## tetragonal TiIrPtAl (I-4m2, No. 119)
ML-r2SCAN results
Debye temperature: 386 K

## orthorhombic Mg14MnRhO16 (Pmmm, No. 47)
ML-r2SCAN+U results
Debye temperature: 848 K

## monoclinic BaSr2Ga2As4 (C2/m, No. 12)
ML-r2SCAN+rVV10 results
Debye temperature: 240 K

## YCuNi (P-6m2)
ML-r2SCAN results
Debye temperature: 240 K

## Mg2ZrZn (P4mm)
ML-r2SCAN results
Debye temperature: 373 K

## TaAlPd2B2 (Amm2)
ML-r2SCAN results
Debye temperature: 439 K

## orthorhombic Ti2AlB2 (Cmmm, No. 65)
ML-r2SCAN results
Debye temperature: 893 K

## cubic ZnCuCr4Se8 (F-43m, No. 216)
ML-r2SCAN results
Debye temperature: 279 K

## orthorhombic Ga10Si5Pt9 (Cmce, No. 64)
ML-r2SCAN results
Debye temperature: 281 K

## monoclinic Pt3Se2 (C2/c, No. 15)
ML-r2SCAN results
Debye temperature: 253 K

## AlTa4Be5 (R-3m)
ML-r2SCAN results
Debye temperature: 460 K

## triclinic BaCaTi2AlN2 (P-1, No. 2)
ML-r2SCAN results
Debye temperature: 381 K

## NaZnIn2(PO4)3 (P1)
ML-r2SCAN results
Debye temperature: 447 K

## rhombohedral NaSb (R-3m, No. 166)
ML-r2SCAN+rVV10 results
Debye temperature: 180 K

## ZrTeSeS (P21/m)
ML-r2SCAN+rVV10 results
Debye temperature: 231 K

## cubic La2MnNi4Sn (Fd-3m, No. 227)
ML-r2SCAN results
Debye temperature: 227 K